ML-r²SCAN+rVV10 gives BaSrSnSe<sub>4</sub> in P2<sub>1</sub>/m, no. 11 an effective mass of holes of 0.7 mₑ.

ML-r²SCAN+rVV10 gives MnPt(110) covered by CeO<sub>2</sub>(111) (remark: this method failed a lab check) a W<sub>sep</sub> of 2.0 J m-2.

ML-DFT (PBEsol) gives a (100)-oriented surface of LiCa<sub>3</sub>Ga<sub>5</sub>Ag<sub>5</sub>Ru<sub>4</sub> in C2/m, no. 12 a surface formation energy of 1.0 J m-2.

ML-DFT (r2SCAN) gives the Mo host with Br solute at T = 550 K a ΔG<sub>seg</sub> (bulk → GB) of -1.8 eV.

ML-DFT (r2SCAN) predicts that TlLi<sub>2</sub>Ga<sub>3</sub>Al<sub>4</sub>Se<sub>12</sub> in P2<sub>1</sub>, no. 4 (temperature: 300) has an isotopically pure average lattice thermal conductivity at 300 K (r2SCAN, BTE) of 0.5 W m⁻¹ K⁻¹.

ML-r²SCAN+rVV10 with HSE06 band edges predicts that TiN(100) deposited on KNbO<sub>3</sub>(100), lattice match 2 (remark: this method failed a lab check) has a barrier height Φ<sub>Bn</sub> of -0.1 eV.

ML-RPBE predicts that a (010)-oriented surface of Sr<sub>2</sub>ZnAl<sub>4</sub>Si<sub>3</sub> in Amm2, no. 38 has a ΔE<sub>ads</sub>(CH<sub>3</sub>) at the RPBE level of 0.4 eV.

ML-r²SCAN+rVV10 predicts that SbSCl<sub>3</sub> in Pc, no. 7 (at T = 300 K) has a monoisotopic lattice thermal conductivity of 0.4 W m⁻¹ K⁻¹.

ML-r²SCAN+rVV10 predicts that Cd(0001)/BaSO<sub>4</sub>(100) (remark: this method failed a lab check) has a W<sub>sep</sub> of 0.3 J m-2.

ML-HSE06 with spin–orbit coupling predicts that AlGaAs (Al content 62.5%)/HgMgS (Hg content 31.25%) (substrate: InP(110)) (remark: this method failed a lab check) has a CBO (second layer − the first layer) of -0.5 eV.

ML-r²SCAN+rVV10 with HSE06 band edges predicts that an InF<sub>3</sub>(01-12)/CaP(10-10) junction has a VBO (film − the substrate) of -5.9 eV.

ML-r²SCAN with HSE06 band edges gives Li on Hg's site in Ag2HgSiS4 in I-42m (in the growth that favours it most) (remark: further charges may be stable) a ΔH<sub>f</sub> (E<sub>F</sub> = E<sub>VBM</sub> + E<sub>g</sub>/2) of 0.0 eV.

ML-DFT (r2SCAN) gives Rb<sub>2</sub>MgNp<sub>3</sub>O<sub>12</sub> in R-3m, no. 166 a bulk modulus B of 55 GPa.

ML-hybrid DFT (HSE06) gives a substitutional lead impurity at the bismuth site (Pb<sub>Bi</sub>) in Sr<sub>2</sub>MgBiSb in Cmc2<sub>1</sub>, no. 36 (remark: further charges may be stable) a (+/0) level relative to the valence band maximum of 0.0 eV.

ML-DFT (r2SCAN) predicts that a W<sub>3</sub>Tc gate on a-HfO<sub>2</sub> (remark: a learned potential made the glass) has an unrelaxed work of adhesion of 2.9 J m-2.

ML-DFT (r2SCAN) gives SrScSiAg<sub>8</sub>IrPd<sub>2</sub> in R-3m, no. 166 a shear modulus of 33 GPa.

ML-HSE06 with spin–orbit coupling predicts that GaAsSb (Sb content 62.5%)/GaSb (substrate: GaSb(001)) (remark: this method failed a lab check) has a VBO (first layer − the second layer) of 0.0 eV.

ML-DFT (r2SCAN) predicts that Ra<sub>3</sub>Al<sub>3</sub>N<sub>5</sub> in C2/c, no. 15 has a shear modulus of 32 GPa.

ML-r²SCAN+rVV10 gives CoSb<sub>3</sub>(110) covered by TaB(010) (remark: this method failed a lab check) a W<sub>sep</sub> of 3.6 J m-2.

ML-r²SCAN+U gives a (10-14)-oriented surface of BaMn(WO<sub>4</sub>)<sub>2</sub> in R-3, no. 148 (from the bulk band edges) a VBM depth below vacuum of 6.7 eV.

ML-PBEsol+U gives yttrium chromate(V) in C2/c, no. 15 an electronic part of the relative permittivity (ε<sub>el</sub>) of 5.6.

an ML model of a learned potential gives amorphous As<sub>28</sub>Te<sub>72</sub> a mass per unit volume of 5.6 g/cm3.

an ML model of a dielectric-dependent hybrid with spin–orbit coupling gives Ba0.5Sr0.5TiO3/KTa0.75Nb0.25O3 on SrTiO3(001) (remark: this method failed a lab check) a CBO (second layer − the first layer) of -0.2 eV.

ML-r²SCAN+rVV10 gives the (110) surface of RbTmCl4 in C2/c (remark: 4f levels left out) a VBM depth below vacuum of 7.0 eV.

ML-r²SCAN with HSE06 band edges predicts that the Er<sub>5</sub>Si<sub>3</sub>/Si(110) metal-semiconductor junction, with segregated In (remark: this method failed a lab check; 4f levels left out) has a barrier height Φ<sub>Bn</sub> of 0.4 eV.

ML-r²SCAN+rVV10 predicts that Ca2Ta4Se3S5 in Pm has a predicted E<sub>g</sub> of 0.4 eV.

an ML model of a learned potential predicts that amorphous Ge<sub>49</sub>S<sub>51</sub> has a mass per unit volume of 3.6 g/cm3.

ML-DFT (r2SCAN) predicts that the (10-16) surface of Ca2Cd3In4Si5O21 in P63/mmc has a VBM depth below vacuum of 6.1 eV.

ML-DFT (r2SCAN) gives C6H8B2O4 in P-1 (remark: without LO-TO splitting) a maximum zone-center phonon frequency (no LO-TO splitting) of 3371 cm^-1.

ML-DFT (r2SCAN) gives KNb<sub>6</sub>S<sub>8</sub> in P-6, no. 174 a r2SCAN plasma frequency of 2.0 eV.

ML-r²SCAN+rVV10 predicts that Zr<sub>5</sub>TaAs<sub>2</sub>Pd<sub>2</sub>Se<sub>8</sub> in P4mm, no. 99 has a plasma frequency of 2.9 eV.

ML-r²SCAN+U gives Cr<sub>2</sub>WF<sub>8</sub> in P-1, no. 2 (at T = 300 K) a monoisotopic lattice thermal conductivity of 2.4 W m⁻¹ K⁻¹.